Machine-learning estimates, not calculations

* monoclinic HfO2 (P21/c), Ca on Hf's site next to Re on Hf's site: estimated DFT-HSE06 association energy (positive if bound) for Fermi level at the host's own trapped hole's level 0.18 eV